Values estimated by a neural network for real and hypothetical materials (not calculations).

Compound	Symmetry	Method	Static dielectric constant
Mg3TiSe5	C2/c	ML-r2SCAN and r2SCAN+rVV10	42.0
orthorhombic Sr3InAs3	Pnma, no. 62	ML-r²SCAN	17.5
rhombohedral FrLaS2	R-3m, no. 166	ML-r2SCAN and r2SCAN+rVV10	12.6
monoclinic hafnium tetrabromide (HfBr4)	P2/c, no. 13	ML-r2SCAN+rVV10 and HSE06	6.04
trigonal TlTaTeO6	P312, no. 149	ML-r²SCAN	17.7
orthorhombic BiInTe3	Pnma, no. 62	ML-r2SCAN and r2SCAN+rVV10	28.4
Ba3SiGe2O9	F-43m	ML-r²SCAN	13.3
orthorhombic BaCuTiS3	Cmcm, no. 63	ML-r2SCAN and r2SCAN+rVV10	22.0
orthorhombic NaCd2AlSe4	Pmn21, no. 31	ML-r2SCAN+rVV10	8.2
hexagonal lanthanum difluoride (LaF2)	P63/mmc, no. 194	ML-r2SCAN+rVV10 and HSE06	11.8
tetragonal BaSr2Sn3O6	I422, no. 97	ML-r2SCAN and r2SCAN+rVV10	15.0
monoclinic La2TeO5	P21/c, no. 14	ML-r2SCANh	17.7
CsSrPaV2O9	P21	ML-r²SCAN	11.2
triclinic MgBeSiGeO6	P1, no. 1	ML-r²SCAN	7.0
monoclinic Bi2Si2O7	C2, no. 5	ML-HSE06	17.4
rhombohedral K4TaSiS8	R-3, no. 148	ML-r2SCAN and r2SCAN+rVV10	7.7
SrBiVO5	P-1	ML-PBEsol	14.3
trigonal Cu2Al2Te3S	P312, no. 149	ML-r²SCAN	9.7
tetragonal Ca2CuO2Br2	I4/mmm, no. 139	ML-r2SCAN and HSE06	10.7
Pr2Hf2O7 pyrochlore	-	ML-r²SCAN	27.5
LiZn2GaO4	I-42m	ML-r²SCAN	7.9
monoclinic Na2ZnNiO4	Pm, no. 6	ML-r²SCAN	12.0
monoclinic CsAgP3OsO11	C2/m, no. 12	ML-r²SCAN	8.7
trigonal SrMg2(AsO4)2	P-3, no. 147	ML-r²SCAN	6.9